Estimated by a model fitted to DFT

| Formula | Space group | System | Method | Remark | Result |
|---|---|---|---|---|---|
| fluorite-type NiSi2 | - | vacancy-mediated As_Ni (V_Ni partner) | surrogate r2SCAN | - | long-range migration barrier 3.01 eV |
| GaN | P63mc | I_N bound to a nearest-neighbour N vacancy carrying total charge +3, wurtzite | ML-predicted HSE06 | - | diffusion barrier 4.1 eV |
| wurtzite ZnO | - | Sc replacing a Zn atom next to a Zn interstitial | ML-estimated HSE06 | shallow levels aren't counted | transition level for +3/+1 relative to the VBM 2.2 eV |
| monoclinic HfO2 | - | W occupying one Hf site immediately neighbouring one Ni atom in an interstitial position | ML-estimated HSE06 | shallow levels aren't counted | ε(-3/-4) − E_V 5.64 eV |
| bulk 2H-WS2 | - | Mo on W's site next to Se on S's site | ML-HSE06 | - | binding energy with the Fermi level at mid-gap -0.1 eV |
| 3C-SiC | - | B_C-Na_i pair | ML-estimated HSE06 | - | binding energy when E_F lies at mid-gap 0.9 eV |
| LaAlO3 | R-3c | +1 state of diffusing B interstitials, rhombohedral | estimated r2SCAN | - | migration enthalpy 1.48 eV |
| ZrO2 | P42/nmc | Co on interstitial sites [+3], tetragonal | estimated HSE06 | - | migration barrier 2.45 eV |
| rhombohedral YOF | - | Sb atom at an interstitial site [+3] | estimated HSE06 | - | hopping barrier for long-range diffusion 2.08 eV |
| TiC | Fm-3m | barium hopping via vacancies, rock-salt, on C's site, paired with a vacancy of C | surrogate r2SCAN | - | diffusion barrier 5.06 eV |
| GaAs | F-43m | O migration by the interstitial mechanism, zinc-blende, charge -2 | surrogate r2SCAN | - | activation energy for migration 1.8 eV |
| diamond cubic Si | Fd-3m | vacancy of Si next to interstitial vanadium (V, which isn't a vacancy) | surrogate HSE06 hybrid DFT | - | complex binding energy (V_Si^1- + vanadium_i^1+ ⇌ (V_Si–vanadium_i)^0, > 0 is attractive) 2.79 eV |
| α-Al2O3 | - | substitutional lithium on the aluminum sublattice paired with a lithium atom occupying an aluminum site | ML-HSE06 | - | binding energy (positive if they attract) (between neutral defects) 1.42 eV |
| zinc-blende InP | - | complex of molybdenum substituting for indium and a fluorine interstitial | estimated HSE06 | - | fixed-charge binding energy for Mo_In(+3) + F_i(-1) → Mo_In–F_i(+2) 1.02 eV |
| TiO2 | - | +3 state of Cl on interstitial sites, rutile | ML-estimated r2SCAN | - | energy barrier for diffusion (excluding formation) 1.32 eV |
| wurtzite AlN | - | Sr substituting for Al with Si substituting for Al as its nearest neighbour | ML-estimated HSE06 | shallow levels aren't counted | thermodynamic +1/0 level above the valence band 0.87 eV |
| litharge-type SnO | - | Ga-on-Sn substitution immediately neighbouring the Ge-on-Sn substitution | ML-HSE06 | shallow levels aren't counted | location of ε(0/-1) above the valence band edge 0.25 eV |
| β-Si3N4 | P63/m | C_i interstitial beside O substituting for N | ML-estimated HSE06 | shallow levels aren't counted | -1/-3 ionization level above the VBM 5.47 eV |
| CuAu-I ordered InGaAs2 | P-4m2 | Cu_Ga-W_Ga complex, an ordered alloy | ML-predicted HSE06 | shallow levels aren't counted | transition level above valence band (0/-1) 0.58 eV |
| Au | - | Sc_Au + V_Au complex, fcc | estimated r2SCAN | - | migration barrier 1 eV |
| alpha-quartz SiO2 | P3221 | Li_i-Na_i pair | surrogate HSE06 | shallow levels aren't counted | thermodynamic +2/0 level above the valence band 5.12 eV |
| beta-Ga2O3 | C2/m | Se on O's site next to interstitial vanadium (V, which isn't a vacancy) | ML-predicted HSE06 | - | E_bind for (Se(O)–vanadium(i))^{0} from Se(O)^{0} + vanadium(i)^{0} (positive = bound) 0.24 eV |
| bulk 2H-MoS2 | - | Sr on the Mo sublattice directly beside the C-on-S substitution | ML-estimated HSE06 | - | equilibrium binding energy at the conduction band's bottom -0.2 eV |
| ZnTe | F-43m | interstitial Mn diffusion, zinc-blende, charge +2 | ML-r2SCAN | - | kinetic barrier to long-range diffusion 0.61 eV |